Approximate values: calculated results with some random noise added.

Approximate DFT-r2SCAN puts the ΔE (substituting for Ge in bulk Si0.5Ge0.5, relative to the main interface site) for Bi_Ge or Bi_Si at the Si0.5Ge0.5/Ge(001) heterointerface (2D concentration of 1.55×10¹⁴ atoms per cm²) (remark: the alloy is an ordered stand-in) at 0.0 eV.
If approximate DFT-HSE06 is used for migration of the Sb interstitial in tetragonal tin(IV) oxide (P4_2/mnm, rutile, +3 charge state), the resulting barrier to migration in the [1 -1 0] direction is 1.4 eV.
Next is B substituting for Ge in plane 3 (site 3, 2 Ge and 2 Si neighbors) at the a-Ti0.50(Si,Ge)0.50/Si0.5Ge0.5 interface, sample 3, where approximate r²SCAN (VASP, relaxed) puts the shift in the Schottky barrier for electrons at 0.5 eV.
Evaluating the unrelaxed Wad for Tc3Mo on amorphous ZrO2 (remark: a learned potential made the glass) with approximate DFT-r2SCAN gives 2.13 J m⁻².
Approximate DFT-r2SCAN activation barrier for 3D migration (upper bound) for migration of the Ru interstitial in tetragonal titanium(IV) oxide (P4_2/mnm, rutile, +2 charge state) (remark: The test that the top is a first-order saddle didn't settle): about 3.18 eV.
[approximate DFT-r2SCAN] The (-/2-) double acceptor level above the valence band for a Zn–Ca defect pair (Zn_Ga–Ca_Ga) in wurtzite gallium mononitride (P6_3mc) is about 1.14 eV.
Estimated (2-/3-) triple acceptor level below the conduction band for an O–vacancy defect pair (O_i–V_Si) in beta-trisilicon tetranitride (remark: v_Si–O_i(-2) can rearrange into a lower defect; v_Si–O_i can rearrange into a lower defect) (approximate DFT-HSE06): about 2.38 eV.
With exchange and correlation described by approximate DFT-r2SCAN, the Qd for vacancy-assisted diffusion of substitutional Pt on Mo sites in cubic molybdenum (Im-3m, bcc) is 4.00 eV.
The table lists the approximate DFT-r2SCAN lowest energy found relative to the nearest-neighbour configuration for defects 3.23 Å apart in charge state +2 for an In–Cl defect pair (In_Zn–Cl_O) in B4 zinc monoxide as about -0.61 eV.
Q: What is the approximate DFT-HSE06 (-/3-) transition level below the conduction band for C on Si's site next to F on C's site in 4H-SiC (P63mc)? A: -0.04 eV.
Question: For vacancy-assisted diffusion of substitutional Cu on Ir sites in cubic iridium (Fm-3m, fcc), what is the solute-vacancy binding energy (positive = attractive) in approximate DFT-r2SCAN? Answer: about -0.04 eV.
If approximate DFT-HSE06 is used for Ga in place of Ge or Si at the interface of Si0.5Ge0.5 on Si(001) (1.69×10¹⁴ per cm²) (remark: the alloy is an ordered stand-in), the resulting E(Si site, interior of Si) − E(main interface site) is about 0.3 eV.
For Ar migration by the interstitial mechanism in HfZrO4 (Pc, ordered ferroelectric, charge 0) (remark: r2SCAN's barrier changed by -0.35 eV from the smaller supercell to the larger, so it may not be converged in the cell's size), the approximate DFT-r2SCAN upper bound to the energy barrier for 2D migration in the (0 1 0) plane is 2.05 eV.
Note that the approximate r²SCAN+rVV10 with HSE06 band edges electron barrier from the bottom layer into the top layer for monolayer BN stacked on monolayer Bi2Te3 is about 4.10 eV.
Checked the approximate DFT-HSE06 pair binding energy (positive = bound) for EF at the VBM for a Ge–Ga defect pair (Ge_Si–Ga_Si) in quartz (silicon(IV) oxide) (P3_221) and got 0.38 eV.
